Estimates, from a fitted model

# ML-estimated hardness [GPa]; ML-estimated Young's modulus [GPa]; ML-estimated average atomic volume [Å³]; ML-estimated highest phonon frequency [cm⁻¹]
GdRe2 = 6.6 172 18.71 228
Ni12Al3Si4 = 8.2 212 11.45 424
MgSn3 = 0.74 46.3 25.6 169
Pr2Pt2O7 (praseodymium platinum oxide) = 11.1 207 12.84 652
AgSrSbS3 = 1.42 48.6 24.1 314
BaYAgPb3S6 = 1.62 64 25.2 291
Li16.36N0.06Si4 = 2.39 49.9 15.90 466
cubic BiH3 (bismuth hydride) (Fm-3m, No. 225) = 1.08 21.1 15.88 2216